Surrogate-model predictions

With ML-predicted r2SCAN+rVV10, we obtain for Be(10-11) [P63/mmc]/BaO2H2(001) [P21/c] (remark: this method failed a lab check: work of separation) a separation work of 0.4 J m⁻². With ML-predicted r2SCAN+rVV10, we obtain for I4/m Ti4O5(100) on P-4m2 CdZnTe2(001) [zincblende (100)] (remark: this method failed a lab check: work of separation) a separation work of 1.2 J m⁻². Calculations on P63/mcm Ti5Si3(10-10) on P63/mmc NiAs(10-10) with ML-predicted r2SCAN+rVV10 yield a separation work of 3.6 J m⁻².